Compound & Space group & Functional & Remark & Result \\
\hline
chalcopyrite-type ZnSnSb$_{2}$(100) on a trigonal SiO$_{2}$(10$\bar{1}$0) substrate & - & ML-r2SCAN+rVV10 & this method failed a lab check & work of separation W$_{sep}$ 1.32 J m⁻² \\
Fe$_{6}$Co$_{4}$Si$_{2}$C & I4/mmm, No. 139 & ML-r²SCAN & - & plasma frequency 3.34 eV \\
BL PdSe & - & ML-r2SCAN+rVV10 & this method failed a lab check & ideal work of separation 0.573 J m⁻² \\
NbO(TaO$_{4}$) & C2/c, No. 15 & ML-r²SCAN & - & effective mass of a hole (m*$_{h}$) 2.35 mₑ \\